Estimates for ideal, clean interfaces

With estimated r²SCAN+rVV10, we obtain for a BaNb4O6(001)/Ta2B(211) junction a work of separation of 2.3 J/m².

With estimated r²SCAN+rVV10, we obtain for an In(101)/PbSe(100) junction (remark: this method failed a lab check: work of separation) a work of separation of 0.6 J/m².